{"compound": "a-Al–Y–Ca–O–N (31.9 at.% Al, 9.7 at.% Y, 4.6 at.% Ca, 26.9 at.% O and 26.9 at.% N)", "method": "ML-r²SCAN", "remark": "a learned potential made the glass", "static dielectric constant": 13}
{"compound": "a-Si23.3P5.5Zr3.6O67.6", "method": "ML-r²SCAN", "remark": "a learned potential made the glass", "static dielectric constant": 4.7}
{"compound": "amorphous Si52La29Ni19 oxynitride with 35% N", "method": "ML-r²SCAN", "remark": "a learned potential made the glass", "static dielectric constant": 14}
{"compound": "a-GePTe (atomic ratio Ge:P:Te = 53:4:43)", "method": "ML-r²SCAN", "remark": "a learned potential made the glass", "static dielectric constant": 31}
{"compound": "a-GaGeSeS (atomic ratio Ga:Ge:Se:S = 15:37:27:21)", "method": "ML-r²SCAN", "remark": "a learned potential made the glass", "static dielectric constant": 18}
{"compound": "a-Te19.6Nb6.3Pb4.3Ta3O66.8", "method": "ML-r²SCAN", "remark": "a learned potential made the glass", "static dielectric constant": 25}
{"compound": "a-Si–Ca–O–N (32.7 at.% Si, 4.9 at.% Ca, 46.8 at.% O and 15.6 at.% N)", "method": "ML-r²SCAN", "remark": "a learned potential made the glass", "static dielectric constant": 6.2}
{"compound": "amorphous Si61Zn35H4 oxide", "method": "ML-r²SCAN", "remark": "a learned potential made the glass", "static dielectric constant": 6.1}
{"compound": "a-Si18.3Ti15O66.7", "method": "ML-r²SCAN", "remark": "a learned potential made the glass", "static dielectric constant": 8}
{"compound": "a-W–Ti–O–N (16.6 at.% W, 12 at.% Ti, 66.4 at.% O and 5 at.% N)", "method": "ML-r²SCAN", "remark": "a learned potential made the glass", "static dielectric constant": 16}
{"compound": "amorphous Hf86La7Ta7 oxynitride with 42% N", "method": "ML-r²SCAN", "remark": "a learned potential made the glass", "static dielectric constant": 25}
{"compound": "a-Ga24.2Al9.7Si5.1O61", "method": "ML-r²SCAN", "remark": "a learned potential made the glass", "static dielectric constant": 9}
{"compound": "a-Hf21.6Mg14.7La2.3O61.4", "method": "ML-r²SCAN", "remark": "a learned potential made the glass", "static dielectric constant": 17}
{"compound": "a-Sn23Zn8.5In5.6O62.9", "method": "ML-r²SCAN", "remark": "a learned potential made the glass", "static dielectric constant": 15}
{"compound": "a-Hf21.9Si9.4Al2.4O66.3", "method": "ML-r²SCAN", "remark": "a learned potential made the glass", "static dielectric constant": 13}
{"compound": "a-GeTeS (atomic ratio Ge:Te:S = 35:22:43)", "method": "ML-r²SCAN", "remark": "a learned potential made the glass", "static dielectric constant": 12}
{"compound": "a-Sn21.7Zr10.5Zn1.7O66.1", "method": "ML-r²SCAN", "remark": "a learned potential made the glass", "static dielectric constant": 17}
{"compound": "a-Al25.4B9Ti4.7O60.9", "method": "ML-r²SCAN", "remark": "a learned potential made the glass", "static dielectric constant": 9}
{"compound": "a-Zr28.4Pb3.8Ta2.1O65.8", "method": "ML-r²SCAN", "remark": "a learned potential made the glass", "static dielectric constant": 24}
{"compound": "a-Si15.8Ge16.1Al1.7O66.4", "method": "ML-r²SCAN", "remark": "a learned potential made the glass", "static dielectric constant": 4.7}
{"compound": "a-Hf–Y–O–N (25.8 at.% Hf, 12.1 at.% Y, 46.5 at.% O and 15.5 at.% N)", "method": "ML-r²SCAN", "remark": "a learned potential made the glass", "static dielectric constant": 21}
{"compound": "a-In29Sn6.9Ga2.7O61.4", "method": "ML-r²SCAN", "remark": "a learned potential made the glass", "static dielectric constant": 16}
{"compound": "a-Zn23.5Sn10.2Ga9O57.4", "method": "ML-r²SCAN", "remark": "a learned potential made the glass", "static dielectric constant": 14}
{"compound": "a-Al13.4Hf10Ta6.9Zr4.1O65.6", "method": "ML-r²SCAN", "remark": "a learned potential made the glass", "static dielectric constant": 15}
{"compound": "a-Si–B–Ba–O–N (35.4 at.% Si, 4.2 at.% B, 2.5 at.% Ba, 13.9 at.% O and 43.9 at.% N)", "method": "ML-r²SCAN", "remark": "a learned potential made the glass", "static dielectric constant": 8}
{"compound": "a-Si23.4B8.6Ta2.4O65.6", "method": "ML-r²SCAN", "remark": "a learned potential made the glass", "static dielectric constant": 4.1}
{"compound": "a-GeSi (atomic ratio Ge:Si = 16:84)", "method": "ML-r²SCAN", "remark": "a learned potential made the glass", "static dielectric constant": 15}
{"compound": "a-InSeS (atomic ratio In:Se:S = 36:5:59)", "method": "ML-r²SCAN", "remark": "a learned potential made the glass", "static dielectric constant": 16}
{"compound": "a-Si24Al6.2Sr6.2O63.6", "method": "ML-r²SCAN", "remark": "a learned potential made the glass", "static dielectric constant": 6.1}
{"compound": "a-Hf–Zr–La–O–N (20.6 at.% Hf, 11 at.% Zr, 2.7 at.% La, 62.4 at.% O and 3.3 at.% N)", "method": "ML-r²SCAN", "remark": "a learned potential made the glass", "static dielectric constant": 22}
{"compound": "amorphous Al59Si41 oxynitride with 28% N", "method": "ML-r²SCAN", "remark": "a learned potential made the glass", "static dielectric constant": 8}
{"compound": "a-Al–In–Hf–O–N (35.3 at.% Al, 5.4 at.% In, 4 at.% Hf, 27.6 at.% O and 27.6 at.% N)", "method": "ML-r²SCAN", "remark": "a learned potential made the glass", "static dielectric constant": 12}